Surrogate-model predictions

Calculations on Na at an interstitial site immediately neighbouring a single O atom replacing C in 4H-SiC with ML-HSE06 (remark: shallow levels aren't counted) yield a transition level for +3/+2 relative to the VBM of 1.14 eV. Calculations on the Li_Mg-N_O complex in rock-salt MgO with ML-predicted HSE06 (remark: shallow levels aren't counted) yield a E(+2/0) − E_VBM of 1.08 eV. With estimated HSE06, we obtain for substitutional Fe on the Al sublattice paired with Sb on the Al site in wurtzite AlN (remark: shallow levels aren't counted) a +2/+1 charge-state transition energy above the VBM of 2.15 eV. With ML-estimated HSE06, we obtain for F at an O site next to substitutional Sr on the In sublattice in crystalline InGaZnO4, with Ga and Zn ordered in rows (remark: shallow levels aren't counted) a transition level above valence band (+1/0) of 0.17 eV. With ML-HSE06, we obtain for substitutional S on the As site paired with the F_As substitutional defect at nearest-neighbour distance in zinc-blende GaAs (F-43m) (remark: shallow levels aren't counted) a transition level above valence band (+3/+1) of 0.33 eV. Calculations on a nearest-neighbor pair of a Ca vacancy and Zn substituting for Ca in CaF2 (Fm-3m) with ML-predicted HSE06 (remark: shallow levels aren't counted) yield a -2/-4 level relative to the VBM of 8.83 eV. Calculations on the B_Al substitutional defect as a nearest neighbour of Ti at a site normally held by Al in α-Al2O3 (R-3c) with ML-predicted HSE06 (remark: shallow levels aren't counted) yield a ε(-1/-2) referenced to the valence band edge of 7.53 eV. Calculations on Li on Si's site next to interstitial F in alpha-quartz SiO2 (P3221) with ML-predicted HSE06 (remark: shallow levels aren't counted) yield a ε(-2/-3) − E_V of 4.84 eV.